Surrogate-model predictions

According to ML-estimated r2SCAN+rVV10, Al(001) on B-ended Ta2B(001) (CuAl2 structure) (remark: this method has passed no lab check, and failed one on pairs that react) has a work of separation of 3.43 J/m².